Neural-network predictions for known or invented materials:

Task: estimate the ML-r2SCAN result for Cu0.77Zr0.16Nb0.07 amorphous alloy (remark: a learned potential made the glass; the modulus is about 15% above a fully relaxed glass's).
Answer: elastic modulus 94 GPa

Q: What does ML-r2SCAN give for an amorphous SiO2–HfO2 dielectric stack whose Li–W–O interlayer contains 3.6×10¹⁴ cations per square centimetre (50% Li and 50% W) (remark: a learned potential made the glass; this method failed a lab check; the HfO2 is largely crystalline)?
A: The ΔVt is -0.65 V.

Q: What does ML-r2SCAN+rVV10 give for the CuAu(101)/CoO-terminated delafossite-type PtCoO2(01−11) interface (remark: this method failed a lab check)?
A: The interfacial work of separation is 2.0 J/m^2.

Task: estimate the ML-r2SCAN result for hafnium dissolved at low concentration in Mn in P4_132.
Answer: heat of solution with respect to the pure elemental solute 0.1 eV